Approximate values from a learned model for known or invented materials

Crystal & Symmetry & Theory & Remark & Result \\
\hline
Ra9Na10Sb2Mo3Rh6O37 & P63/mmc & ML-r2SCAN & - & bulk elastic modulus 91 GPa \\
hexagonal Au3O4(10-10) & P6_3/m, No. 176 & ML-r2SCAN & - & work function φ 6.24 eV \\
trigonal Zn15Mn9ZrYAs6 & P3m1, No. 156 & ML-r2SCAN & - & predicted VBM–CBM gap 0.00 eV \\
TiN(001) deposited on A-type sesquioxide-type La2O3(0001) & - & ML-r2SCAN+rVV10 & this method failed a lab check & work of separation 0.93 J/m² \\